Estimates, from a fitted model

# ML-estimated elastic constant C11 [GPa]; ML-estimated bulk modulus [gigapascals]; ML-estimated thermal expansion coefficient α [ppm/K]
Cs3TlCl4 is 32.1 14.3 38.3
hexagonal MnBPt (P63/mmc) is 290 177 10.0
V2Si is 331 187 9.4
Zr3GeC2 is 327 177 7.5
CrIn3F12 is 111 44.5 17.1
Al0.8Co5.82Ti0.5Nb0.88 is 277 198 11.1
FeBrO is 124 32.6 16.2
CsK4Tc2I13 is 18.7 12.5 35.1
Na2SnCu is 47.1 27.5 34.6
DyGa13 is 104 69 18.4
In2GaP3 is 116 74 5.4
EuV6Al6 is 208 119 10.4
CeSb12Au4 is 116 70 14.3
CsRbCl2 is 36.9 17.1 42.3
V0.1Pt0.9 is 358 268 9.6
HgAu is 104 84 27.3
Zn3SF12 is 65 39.0 17.9
LaHCl2 is 79 38.3 20.6
Ni2.48Mn0.52Sn is 177 148 14.6
Co2B0.3Ga0.7 is 266 191 13.8
Li0.8In1.2 is 58 39.8 27.4
MnGaCu2 is 123 108 17.9
Ni3IrW is 401 262 8.5
Al3InGa7As11 is 113 73 6.2
AlCr2Pd6Au2 is 216 163 12.9
CsMgF3 is 84 44.4 25.9
cubic TiBMo (Im-3m) is 425 229 6.5
AsPd is 173 120 13.7
Ti0.7V0.3 is 143 113 9.1
SrTa2Pb3O9 is 131 80 8.5
PrTaSe4 is 99 59 11.8
Ba4Cd3Te7 is 56 31.8 15.6